| compound | symmetry | case | method | remark | result |
|---|---|---|---|---|---|
| orthorhombic MgAu7In2Cr2 | Pmm2 | - | ML-r2SCAN | - | plasma frequency 4.54 eV |
| Au(111) on a Zr-terminated CaZrO3(010) (orthorhombic perovskite structure) substrate | - | - | ML-r2SCAN+rVV10 with HSE06 band edges | - | electron barrier 2.96 eV |
| ScGe in contact with Si(100), with Be segregated at the interface | - | - | ML-r2SCAN | - | interface energy 0.70 J/m² |
| melt-quenched amorphous P2O5-doped SnO2 (22.7 mol% P2O5) | - | - | ML-r2SCAN+rVV10 | a learned potential made the glass | Young's modulus 82 GPa |
| C12H11FeNO5S | P-1 | - | ML-r2SCAN+rVV10 | - | mean electron mass 9.4 electron masses |
| hexagonal magnesium germanide (Mg2Ge) | P-62m | - | ML-r2SCAN | - | shear modulus 34.8 GPa |
| monoclinic Ni3Mn3C4 | C2/m | (201) facet | ML-r2SCAN | - | work function 4.55 eV |
| rhombohedral Li4Y3ScS8 | R-3m | - | ML-r2SCAN and r2SCAN+rVV10 | - | static permittivity 20.3 |
| amorphous Si59B32Zr9 oxide | - | - | ML-r2SCAN+rVV10 | a learned potential made the glass | formation energy -2.89 eV/atom |
| tetragonal Li2HfTa6S6 | I-4m2 | - | ML-r2SCAN | - | estimated band gap 0.00 eV |
| trigonal Sc2Cr2TeO5 | P3m1 | V_O | ML-r2SCAN with HSE06 band edges | further charges may be stable | transition level above valence band (+1/0) 0.44 eV |
| monoclinic Cs2NaHf3Mn4O13 | P21/c | - | ML-r2SCAN+U | - | bulk modulus 71 GPa |
| Y2Au in contact with β-Ga2O3(001) | - | - | ML-r2SCAN | - | interface energy -5.14 J/m² |
| CsSc2F7 | Cmmm | - | ML-r2SCAN+rVV10 | - | mean lattice thermal conductivity with one isotope of each element at 300 K by the Boltzmann equation in r2SCAN 2.77 W/(m K) |
| melt-quenched amorphous Si0.6Al0.23Sr0.17OxNy (N/(N+O) = 0.09) | - | - | ML-r2SCAN | a learned potential made the glass | formation energy -2.87 eV/atom |
| monoclinic NaNbOCl4 | C2 | neutral V_O, O-rich | ML-r2SCAN | - | defect formation energy 5.18 eV |